Estimates, from a fitted model

ML-estimated photoelectric work function [eV]
BaFe1.9Co0.1As2 (I4/mmm) is 3.19
MnS₃Te is 4.96
Cl3KSn is 4.53
Ti11H12Se3 is 3.93
B3Mo2 is 4.74
Ag2Fe3S4 is 4.93
Bi₃Zn is 4.13